ordered Al0.25Ga0.75N [C2/c], missing N atom by ML-r2SCAN with HSE06 band edges (remark: further charges may be stable) -> transition level above valence band (+1/0) 3.19 eV
AlRu3 [P-6m2], Ru vacancy (V_Ru) diffusion, path: the easiest by ML-r2SCAN on a learned potential's paths -> migration barrier 1.83 eV
Ca8Al7Bi8GaSe32 [Cm] by ML-HSEsol -> estimated band gap 1.99 eV
amorphous In48Sn27Zn18Hf7 oxide by ML-r2SCAN+rVV10 (remark: a learned potential made the glass) -> Young's modulus 114 GPa
largely disordered Zr3Ni on amorphous Al2O3 by ML-r²SCAN (remark: a learned potential made the glass) -> unrelaxed work of separation 3.95 J/m²
Ge/Si0.46875Ge0.53125 on Si0.3125Ge0.6875(001) by ML-HSE06 with spin–orbit coupling (remark: this method failed a lab check) -> electron barrier from the first layer into the second -0.26 eV
Na2NiFeF7 [Imma] by ML-HSE06 -> electronic permittivity 2.18
Zr2VZnN(001) [P4/mmm] by ML-r²SCAN -> work function 3.61 eV
face-centered cubic Au (100)/cubic KMnF3 (111) by ML-r2SCAN+rVV10 with HSE06 band edges (remark: this method failed a lab check) -> electron barrier 3.40 eV
BaSnO3/KNb0.75Sb0.25O3 heterojunction, pseudomorphic on Sr0.5Pb0.5ZrO3(001) by an ML model of a dielectric-dependent hybrid with spin–orbit coupling (remark: this method failed a lab check) -> hole barrier from the first layer into the second -0.43 eV
Al4Ga2Co8Ni16Sb3 [Cmm2], (010) surface by an ML model of the study of adsorption in HSE06+D4 (starting from r2SCAN's structures) -> adsorption energy of H by HSE06+D4 -0.43 eV
cubic NaBr (100)/4H SiC (11-20) interface, fit 2 by ML-r2SCAN+rVV10 (remark: this method failed a lab check) -> work of separation 0.59 J/m²
hexagonal V2AlC (0001)/zircon-type CaCrO4 (100) interface by ML-r2SCAN+rVV10 (remark: this method failed a lab check) -> work of separation 3.17 J/m²
Cu2GeS3 [Cmc21], interstitial Cu, in the growth that favours it most by ML-r2SCAN with HSE06 band edges (remark: further charges may be stable) -> formation energy with Fermi level in mid gap 1.51 eV
YCu3Ge2(101) [P4/nmm] by ML-RPBE -> adsorption energy of S by RPBE -1.67 eV
RbTl2MoF6 [Fm-3m] by ML-r2SCAN+U -> hole mass 15.0 m_e
LiCr2SbO8(110) [C2/c], from the bulk band edges by ML-HSE06 -> ionization potential 8.98 eV
1L SnS contacted by Td-MoTe2 by ML-r2SCAN+rVV10 -> unrelaxed work of separation 0.33 J/m²
KTa0.5Sb0.5O3/CaZr0.5Sn0.5O3 heterojunction, pseudomorphic on SrTiO3(001) by an ML model of a dielectric-dependent hybrid with spin–orbit coupling (remark: this method failed a lab check) -> hole barrier from the first layer into the second -0.05 eV
C12H16CdK2N12O16 [C2/m] by ML-HSE06 -> estimated band gap 6.19 eV
Li2O2 [C2/m], missing Li atom by ML-r2SCAN with HSE06 band edges (remark: further charges may be stable) -> transition level above valence band (0/-1) 1.91 eV
ordered Ti0.8Zr0.2N [I4/m] by ML-PBEsol -> resistivity at 300 K 17.6 μΩ cm
Zn0.875Cd0.125Se0.1875Te0.8125/MgSe0.75Te0.25 on CdTe(001) by ML-HSE06 with spin–orbit coupling (remark: this method failed a lab check) -> hole barrier from the first layer into the second 0.97 eV
CaZnHfAs [I4/mmm] by ML-r2SCAN+rVV10 -> formation energy -0.73 eV/atom